Surrogate-model predictions for real and hypothetical materials (not calculations)

We ran ML-r2SCAN+rVV10 with HSE06 band edges on the KTbS₂ (10-14) (R-3m)/CdS (110) (F-43m) interface (remark: 4f levels left out) and found that its ΔEv (film relative to the substrate) is -0.1 eV.

When potassium lithium tungstate (R-3, no. 148) is calculated with ML-HSE06, the ΔEf is -2.3 eV per atom.